Rough figures, taken from calculations and perturbed at random.

The approximate r2SCAN with hybrid band edges number for the hole barrier of a 4H-SiC channel with an a-GeO<sub>2</sub> dielectric (remark: a learned potential made the glass) is about 2.83 eV.
Estimated upper bound on the migration barrier (in all three dimensions) for F migration by the interstitial mechanism in SnO2 (P42/mnm, rutile, charge -1) (approximate r2SCAN): about 1.4 eV.
In approximate r2SCAN, the energy relative to the main interface site (in place of Ge, in the interior of Si0.5Ge0.5) associated with Pb in place of Ge or Si at the interface of Si0.5Ge0.5 on Ge(001) (1.55×10¹⁴ per cm²) (remark: the alloy is an ordered stand-in) is about 0.05 eV.
Approximate HSE06 puts the migration barrier (along [0 1 0]) for Ge<sub>i</sub> migration in θ-Al<sub>2</sub>O<sub>3</sub> (charge state 0) at 0.05 eV.
The approximate HSE06 data give the metastable transition level above valence band (+1/0) for N<sub>O</sub>–Si<sub>Hf</sub> in hafnium zirconium oxide HfZrO<sub>4</sub> (Pc, chemically ordered alloy) as 2.69 eV.
